Machine-learning estimates, not calculations

surrogate r2SCAN+rVV10 gives the hexagonal Ta4AlC3(0001)/orthorhombic HfTe5(010) interface a work of separation of 1.96 J m-2.
surrogate r2SCAN+rVV10 predicts that P63/mmc AlTi4N3(0001) on P-31m Ta2N(0001) has a work of separation of 6.24 J m-2.
surrogate r2SCAN+rVV10 predicts that Ccce AuSn4(001) on P63/mmc BN(0001) (remark: this method failed a lab check: work of separation) has a work of separation of 0.3 J m-2.
surrogate r2SCAN+rVV10 gives Cmmm Nb5B6(010) on P6/mmm ScB2(0001) a work of separation of 5.81 J m-2.
surrogate r2SCAN+rVV10 predicts that the hexagonal V2AlC(0001)/hexagonal CuAlO2(11-20) interface (remark: this method failed a lab check: work of separation) has a work of separation of 2.36 J m-2.
surrogate r2SCAN+rVV10 predicts that P-31m Ta2N(11-2-1) on P6/mmm MgB2(10-10) has a work of separation of 4.49 J m-2.
surrogate r2SCAN+rVV10 predicts that the interface between Cu(001) and BaO(110) (rock salt type) (remark: this method failed a lab check: a work of adhesion's change between two substrates) has a work of separation of 1.1 J m-2.
surrogate r2SCAN+rVV10 predicts that the cubic LaSe(100)/tetragonal Hf3Te2(001) interface has a work of separation of 0.82 J m-2.